# Machine-learning estimates for real and hypothetical materials (not simulated directly)

Formula	Symmetry	Functional	E_f [eV atom⁻¹]
Tl4SnF6	Pbam	ML-r2SCAN+rVV10	-2.04